film of CrB$_{2}$ on AlGaN$_{2}$(10$\bar{1}$0) by ML-r2SCAN with HSE06 band edges (remark: this method failed a lab check) -> electron barrier 1.75 eV
Er2Pt on 4H-SiC(000-1) by ML-r2SCAN with HSE06 band edges (remark: this method failed a lab check; 4f levels left out) -> electron barrier 1.73 eV
film of PdSn$_{4}$ on AlGaN$_{2}$(10$\bar{1}$0) by ML-r2SCAN with HSE06 band edges (remark: this method failed a lab check) -> electron barrier 1.90 eV
Ti3Au on β-Ga2O3(100) by ML-r2SCAN with HSE06 band edges (remark: this method failed a lab check) -> electron barrier 0.04 eV